Surrogate-model predictions

cubic PbTe(100) deposited on M-GdNbO$_{4}$(110) was studied in ML-estimated r2SCAN+rVV10, where its work of separation equals 0.56 J/m². Within ML-estimated r2SCAN+rVV10, La(111) on C(111) (diamond structure) (remark: this method failed its lab check) is found to have a work of separation of 1.81 J/m².